Task: estimate the ML-BEEF-vdW, on RPBE's structures result for the (0001) surface of Hf$_{2}$Zr$_{2}$Hg$_{2}$C$_{3}$ (#166).
Answer: adsorption energy ΔE_O calculated with the BEEF-vdW functional 1.45 eV

Q: What does ML-r²SCAN with HSE06's shift give for a-Ge$_{16}$S$_{18}$Te$_{66}$ (remark: a learned potential made the glass; this method failed a lab check)?
A: The estimated E$_{g}$ (Tauc) is 0.70 eV.